Estimates, from a fitted model

# ML-estimated lattice constant c [Å]; ML-estimated incompressibility [gigapascals]; ML-estimated thermal conductivity λ [W/(m K)]; ML-estimated linear thermal expansion coefficient [×10⁻⁶ K⁻¹]; ML-estimated volume per atom [Å³/atom]
Er2Zr2Se2O5 (I4/mmm) 16.58, 120, 2.75, 7.8, 16.45
Tm$_2$Mn$_3$Cu$_9$P$_7$ (No. 174) 3.252, 110, 1.62, 14.7, 14.20
CsAgBr$_3$ (No. 139) 11.54, 21, 3.44, 33.9, 32.8
Li$_{0.94}$K$_{0.06}$NbIn$_{0.0024}$O$_3$ (No. 161) 14.98, 120, 3.95, 14.2, 10.77
LaBiPd (No. 186) 7.11, 73, 1.40, 14.1, 26.2
Ge$_{0.9}$Si$_{0.1}$O$_2$ (No. 152) 7.68, 48, 6.3, 9.0, 13.11
GdTlNi (No. 189) 4.216, 79, 9.4, 15.0, 20.7
Co0.6Pt0.4 (P63/mmc) 7.71, 220, 58, 13.6, 12.84